Formula & Symmetry & Functional & Volume-normalized absorption cross section of a small nanosphere in water (700–1350 nm) [μm²/μm³] \\
\hline
Sc2Ti2SnSb & P4/nmm & ML-r2SCAN & 5.4 \\
orthorhombic Zn₉Na₂Ge & Pbam & ML-r2SCAN & 2.7 \\